Task: estimate the ML-r2SCAN result for Ag₄AlSn (Imma).
Answer: total solar absorptance of an opaque surface 27.2 %

Task: estimate the ML-r2SCAN result for Ag₂Cu₃AuGe₄ (P4̄m2).
Answer: total solar absorptance of an opaque surface 25.5 %

Q: What does ML-r2SCAN give for LaRuIn (C2/m)?
A: The total solar absorptance of an opaque surface is 46.7 %.

Task: estimate the ML-r2SCAN result for Fe2Rh9Ag (P4/mmm).
Answer: total solar absorptance of an opaque surface 23.0 %

Q: What does ML-r2SCAN give for Ta6NbCo8Pd3 (P3m1)?
A: The total solar absorptance of an opaque surface is 39.8 %.

Q: What does ML-r2SCAN give for PdPTe (Immm)?
A: The total solar absorptance of an opaque surface is 44.8 %.

Q: What does ML-r2SCAN+rVV10 give for RbK₂Sc₉Te₁₂ (C2/m)?
A: The total solar absorptance of an opaque surface is 70.1 %.

Q: What does ML-r2SCAN give for Ru2InP (Pmmn)?
A: The total solar absorptance of an opaque surface is 49.6 %.

Task: estimate the ML-r2SCAN result for La₂Zn₃Al (Fmmm).
Answer: total solar absorptance of an opaque surface 40.7 %

Task: estimate the ML-r2SCAN result for La2Pt3TiSi4 (P-4m2).
Answer: total solar absorptance of an opaque surface 46.3 %

Task: estimate the ML-r2SCAN result for V₃N (Cmcm).
Answer: total solar absorptance of an opaque surface 39.1 %

Task: estimate the ML-r2SCAN result for Y₃RhPtGa₃Ge (P6̄).
Answer: total solar absorptance of an opaque surface 46.8 %

Q: What does ML-r2SCAN give for La₅Cu₂Mn (I4/mcm)?
A: The total solar absorptance of an opaque surface is 32.7 %.

Q: What does ML-r2SCAN give for Mo₆ScAl (Pm3̄)?
A: The total solar absorptance of an opaque surface is 34.6 %.

Task: estimate the ML-r2SCAN result for Hf₃NiAs₇ (Pnma).
Answer: total solar absorptance of an opaque surface 44.6 %

Task: estimate the ML-r2SCAN result for Mn2Ni (Cmcm).
Answer: total solar absorptance of an opaque surface 43.2 %

Q: What does ML-r2SCAN give for YTaSn (P4/nmm)?
A: The total solar absorptance of an opaque surface is 50.4 %.

Q: What does ML-r2SCAN give for PdPtAgBi (F4̄3m)?
A: The total solar absorptance of an opaque surface is 39.9 %.

Q: What does ML-r2SCAN give for LaRhAs₂ (Pnma)?
A: The total solar absorptance of an opaque surface is 51.0 %.

Q: What does ML-r2SCAN give for La7Ni2Ge10IrRh6 (P-3m1)?
A: The total solar absorptance of an opaque surface is 47.4 %.

Task: estimate the ML-r2SCAN result for Sr₃Cu₂Al₇ (R3̄m).
Answer: total solar absorptance of an opaque surface 35.0 %

Q: What does ML-r2SCAN give for FeIrB3 (Cmcm)?
A: The total solar absorptance of an opaque surface is 47.3 %.

Task: estimate the ML-r2SCAN result for HfNbRhLi (F-43m).
Answer: total solar absorptance of an opaque surface 40.5 %

Task: estimate the ML-r2SCAN result for Ba9Y14Mn7PAu3 (P-6).
Answer: total solar absorptance of an opaque surface 46.7 %